## La3AlSi2 (Cmcm)
ML-r²SCAN results
resistivity ρ at 300 K: 92 micro-ohm cm

## N-doped Ru at 550 K
ML-r²SCAN results
free energy change per solute atom on segregation from the bulk to grain boundaries: -1.2 eV

## GeAl8B2 (C2/m)
ML-r²SCAN results
bare plasma frequency ω_pl: 6.2 eV

## TiN(100)/Mg(10-10), fit 3
ML-r²SCAN+rVV10 results
remark: this method failed a lab check
work per unit area to separate the interface into two free surfaces: 1.1 J/m²